# ML estimates for materials that may not exist (not first-principles results)

ML-r²SCAN with HSE06's shift gives a-P–Ta–W–O (18.8 at.% P, 6.2 at.% Ta, 3.1 at.% W and 71.9 at.% O) (remark: a learned potential made the glass; this method failed a lab check) an estimated E_Tauc of 4.35 eV.

ML-HSE06+SOC gives the junction between InP and AlP₁₋ₓSbₓ (x = 0.1875) on a (001) In₀.₆₂₅Al₀.₃₇₅As substrate (remark: this method failed a lab check) a hole barrier from InP into AlP₀.₈₁₂₅Sb₀.₁₈₇₅ of -0.22 eV.